Surrogate-model predictions

monoclinic HfO2 (P21/c), Sn on Hf's site next to interstitial Cr
functional: ML-predicted HSE06 hybrid DFT
remark: shallow levels aren't counted
transition level above valence band (+1/0): 3.69 eV